Surrogate-model predictions

Crystal & Symmetry & Case & Functional & Remark & Result \\
\hline
α-Al2O3 & - & complex of a C_O substitution and Ta on the Al site & ML-estimated HSE06 & shallow levels aren't counted & transition level above valence band (0/-1) 6.17 eV \\
diamond & - & oxygen substituting for carbon next to tellurium in place of one carbon atom & ML-HSE06 & shallow levels aren't counted & location of ε(+1/0) above the valence band edge 2.62 eV \\
monoclinic ZrO2 & - & 1NN complex of Nb substituting for Zr with Cu at a site normally held by Zr & ML-predicted HSE06 & shallow levels aren't counted & E(-3/-4) − E_VBM 5.02 eV \\
hexagonal GaN & - & Cu interstitial next to a Mn interstitial & surrogate HSE06 & shallow levels aren't counted & ε(+1/0) − E_V 2.9 eV \\
Hf0.5Zr0.5O2 in hafnia's polar orthorhombic form, with Hf and Zr in alternate (001) planes & - & Ag substituting for Hf with Si occupying one Hf site as its nearest neighbour & surrogate HSE06 & shallow levels aren't counted & +1/0 charge-state transition energy above the VBM 0.63 eV \\
monoclinic HfO2 & - & Mg_Hf-Re_Hf pair & ML-predicted HSE06 & shallow levels aren't counted & transition level above valence band (-2/-3) 5.28 eV \\
wurtzite AlN & - & C on N's site next to interstitial Cl & ML-estimated HSE06 & shallow levels aren't counted & transition level above valence band (+4/+3) 0.26 eV \\
α-quartz SiO2 & - & Cu_Si-Ge_Si complex & ML-predicted HSE06 & shallow levels aren't counted & transition level above valence band (0/-1) 1.7 eV \\
zinc-blende SiC & - & complex of one Cu atom in an interstitial position and B substituting for C at nearest-neighbour separation & surrogate HSE06 & shallow levels aren't counted & ε(+1/0) referenced to the valence band edge 0.31 eV \\
β-Ga2O3 & - & first-neighbour pair formed by C at a site normally held by O and a single Ga vacancy & ML-HSE06 & shallow levels aren't counted & ε(+3/+1) referenced to the valence band edge 2.51 eV \\
h-BN & P63/mmc & 1NN complex of one Cu atom in place of a host B atom with a single Ti atom replacing B & surrogate HSE06 & shallow levels aren't counted & transition level above valence band (-1/-2) 4.59 eV \\
zinc-blende InP & - & indium vacancy beside arsenic in place of one indium atom & surrogate HSE06 & shallow levels aren't counted & 0/-1 level relative to the VBM 0.55 eV \\
diamond cubic Si & Fd-3m & Ga on Si's site next to interstitial vanadium (V, which isn't a vacancy) & ML-predicted HSE06 hybrid DFT & shallow levels aren't counted & transition level above valence band (+1/0) 0.88 eV \\
β-Si3N4 & - & interstitial Fe and substitutional C on the Si site side by side & ML-estimated HSE06 & shallow levels aren't counted & -2/-3 level, VBM-referenced 5.01 eV \\